| crystal | space group | method | result |
|---|---|---|---|
| yttrium cobalt oxide Y2Co2O7 | No. 148 | ML-r2SCANh | optical permittivity ε_opt 9 |
| ScSiSe3 | No. 148 | ML-r2SCAN and r2SCAN+rVV10 | optical permittivity ε_opt 7.2 |
| CaBaSiS4 | No. 11 | ML-HSE06 | optical permittivity ε_opt 4.4 |
| platinum indium tantalum sulfide PtInTaS6 | No. 102 | ML-r2SCAN | r2SCAN high-frequency relative permittivity 10 |